Estimated by a model fitted to DFT

cubic Fe4N (100) on top of TiO2 (112) (I41/amd)
functional: surrogate r²SCAN+rVV10
remark: this method failed a lab check: work of separation
work of separation: 2 J/m²

cubic BN (110) on top of HfO2 (010) (Pbca)
functional: surrogate r²SCAN+rVV10
work of separation: 1.6 J/m²

cubic Pb (111) on top of orthorhombic KAuO2 (001)
functional: surrogate r²SCAN+rVV10
remark: this method failed a lab check: work of separation
work of separation: 0.3 J/m²

cubic YPd3 (111) on top of rhombohedral MoS2 (0001)
functional: surrogate r²SCAN+rVV10
remark: this method failed a lab check: work of separation
work of separation: 1.3 J/m²